Neural-network predictions for real and hypothetical materials

ML-r2SCAN with spin–orbit coupling run on Ba2LuPO6 (R-3) finished: valence-band spin splitting = 0.00 meV
ML-r2SCAN with spin–orbit coupling run on Ba5Ta2O10 (Cmc21) finished: valence-band spin splitting = 3.12 meV
ML-r2SCAN with spin–orbit coupling run on ZnNiMo2O6 (Cmmm) finished: valence-band spin splitting = 0.00 meV
ML-r2SCAN with spin–orbit coupling run on Cs2AsSb3 (P21/c) finished: valence-band spin splitting = 0.00 meV